Estimated by a model fitted to DFT

ML-r²SCAN+rVV10 run on PrOI(001) with a Rh(111) overlayer (remark: this method failed a lab check: work of separation) finished: work of interfacial separation = 0.6 J m-2
ML-r²SCAN+rVV10 run on I41md NbAs(101) on P63/mmc Ti2AlC(0001) finished: work of interfacial separation = 3.8 J m-2
ML-r²SCAN+rVV10 run on Im-3m Mo(110) on Im-3m W(111) finished: work of interfacial separation = 5.1 J m-2
ML-r²SCAN+rVV10 run on K3OI(100) with a SrMnO3(110) overlayer finished: work of interfacial separation = 1 J m-2
ML-r²SCAN+rVV10 run on Ba2ZrS4(001) with a rhombohedral Al2O3(01-12) overlayer finished: work of interfacial separation = 1.1 J m-2
ML-r²SCAN+rVV10 run on CuAu3(100) with a ZrPtGe(001) overlayer finished: work of interfacial separation = 3.1 J m-2
ML-r²SCAN+rVV10 run on DyNiSb(100) with a NdCd(100) overlayer (remark: this method failed a lab check: work of separation) finished: work of interfacial separation = 2.5 J m-2
ML-r²SCAN+rVV10 run on CaTe(100) with a V3Sn(100) overlayer (remark: this method failed a lab check: work of separation) finished: work of interfacial separation = 0.9 J m-2
ML-r²SCAN+rVV10 run on R-3m Ba3As2O8(0001) on Pm-3m Ca3BiN(110) finished: work of interfacial separation = 0.8 J m-2
ML-r²SCAN+rVV10 run on Na(111) with a TaN(10-10) (P-62m) overlayer finished: work of interfacial separation = 1.9 J m-2
ML-r²SCAN+rVV10 run on K3AuO(110) with a GdSb(100) overlayer (remark: this method failed a lab check: work of separation) finished: work of interfacial separation = 1 J m-2
ML-r²SCAN+rVV10 run on Ir(001) on an AlF3(11−20) substrate (remark: this method failed a lab check: a work of adhesion's change between two substrates) finished: work of separation (WoS) = 0.3 J m-2
ML-r²SCAN+rVV10 run on CoGa3(111) with a Ti2AlC(0001) overlayer finished: work of interfacial separation = 3.9 J m-2
ML-r²SCAN+rVV10 run on Pm-3m ZrRu(110) on Fd-3m PrPt2(110) finished: work of interfacial separation = 3.6 J m-2
ML-r²SCAN+rVV10 run on Te2SO7(110) with a NbB2(10-11) overlayer (remark: this method failed a lab check: work of separation) finished: work of interfacial separation = 1.4 J m-2
ML-r²SCAN+rVV10 run on Sr2Nb5O9(001) with a PtGe2(110) overlayer finished: work of interfacial separation = 1.2 J m-2